These calculated values have been blurred a little, so none is exact.

According to approximate HSE, the binding energy (positive if they attract) (between neutral defects) for a Ca-for-Ga substitution paired with an As-for-N substitution in α-gallium mononitride (remark: As_N–Ca_Ga can rearrange into a lower defect) equals about 0.80 eV.
Approximate HSE | the Ge/Si(001) heterostructure with an interfacial Ge or Si atom replaced by Pb (2D concentration of 1.69×10¹⁴ atoms per cm²) | segregation energy (from the interior of Ge) | 0.03 eV
Property: binding energy (positive if they attract) (between neutral defects); system: a zirconium–oxygen divacancy in monoclinic ordered Hf0.5Zr0.5O2 (Pc, #7, modeled as an ordered alloy) (remark: the host may rearrange around v_O–v_Zr(0); v_Zr(0) can rearrange into a lower defect; the host may rearrange around v_Zr(0); v_Zr can rearrange into a lower defect); approximate HSE value: 6.45 eV.
For N on O's site next to Sc on Hf's site in monoclinic HfO2 (P21/c) (remark: N_O–Sc_Hf(+3) has rearranged away from the named sites), approximate HSE gives the transition level above valence band (+3/+2) as 1.73 eV.
Density functional theory with approximate HSE puts the transition level above valence band (0/-1) for a Fe-for-Ga substitution paired with a Be-for-Ga substitution in monoclinic gallium sesquioxide at 1.3 eV.
Estimated energy relative to the main interface site (in place of Ga, in the second atomic layer of In0.25Ga0.75N) for interfacial Fe occupying Ga or In lattice sites in the In0.25Ga0.75N/GaN(0001) heterostructure (2D concentration of 2.85×10¹⁴ atoms per cm²) (remark: a nearly equal site gives another shift) (approximate r²SCAN): -0.01 eV.
Method: approximate HSE; property: binding energy (positive if they attract) (between neutral defects); structure: a Hf-for-Al substitution paired with a Hf-for-Al substitution in rhombohedral lanthanum aluminium oxide (remark: the host may rearrange around Hf_Al–Hf_Al(0)); value: about 0.5 eV.
The approximate r²SCAN functional places the segregation energy (from the interior of AlN) for tellurium occupying the nitrogen site at the boundary between the AlN layer and the underlying GaN(0001) (2D concentration of 2.85×10¹⁴ atoms per cm²) at about -1.3 eV.
